Calculated results with some random noise added

approximate HSE06 predicts that Si on In's site next to Zn on Ga's site in CuAu-I ordered InGaAs2 (P-4m2) (an ordered alloy) has an association energy (n-type limit, E_F = E_c, positive if bound) of 0.41 eV. approximate HSE06 gives the W–C complex (W(Hf)–C(O)) in monoclinic hafnium oxide (remark: C_O–W_Hf can rearrange into a lower defect) an association energy (C(O)⁻² + W(Hf)⁰ → (C(O)-W(Hf))⁻², positive if bound) of 0.23 eV. approximate HSE06 predicts that the P–O complex (P(Si)–O(N)) in β-silicon nitride (remark: some electrons of O_N–P_Si(-4) may be the host's own; O_N–P_Si(-4) may not be converged; the host may rearrange around O_N(-1); some electrons of P_Si(-3) may be the host's own) has an association energy (O(N)⁻¹ + P(Si)⁻³ → (O(N)-P(Si))⁻⁴, positive if bound) of 1.43 eV. approximate HSE06 gives the O–O complex (O(C)–O(C)) in cubic diamond (carbon) an association energy (neutral defects, positive if bound) of 4.75 eV. approximate HSE06 predicts that interstitial H next to interstitial N in 4H-SiC (P63mc) (remark: N_i can rearrange into a lower defect) has an association energy (E_F = E_v + E_g/2, positive if bound) of 3.23 eV. approximate HSE06 predicts that the vacancy–Zr complex (V(O)–Zr(In)) in bixbyite indium oxide (Ia3̄) has an association energy (neutral defects, positive if bound) of -0.41 eV. approximate HSE06 predicts that C on Si's site next to Zn on Si's site in diamond cubic Si (Fd-3m) has an association energy (C(Si)⁰ + Zn(Si)⁻² → (C(Si)-Zn(Si))⁻², positive if bound) of 0.44 eV. approximate HSE06 gives the O–Be complex (O(As)–Be(Al)) in zinc blende aluminum arsenide (F4̄3m) an association energy (neutral defects, positive if bound) of 2.63 eV. approximate HSE06 predicts that F on O's site next to a vacancy of N in Si2N2O (Cmc21) (remark: F_O–v_N(0) can rearrange into a lower defect; F_O–v_N can rearrange into a lower defect; v_N can rearrange into a lower defect) has an association energy (F(O)⁺¹ + V(N)⁻¹ → (F(O)-V(N))⁰, positive if bound) of 1.76 eV. approximate HSE06 gives the Ti–S complex (Ti(Ga)–S(O)) in monoclinic gallium oxide an association energy (S(O)⁰ + Ti(Ga)⁺¹ → (S(O)-Ti(Ga))⁺¹, positive if bound) of -0.38 eV. approximate HSE06 gives interstitial H next to interstitial H in HfSiO4 (I41/amd) an association energy (neutral defects, positive if bound) of 4.86 eV. approximate HSE06 predicts that Si on Ga's site next to Zn on Ga's site in zinc-blende GaP (F-43m) has an association energy (Si(Ga)⁺¹ + Zn(Ga)⁻¹ → (Si(Ga)-Zn(Ga))⁰, positive if bound) of 0.49 eV.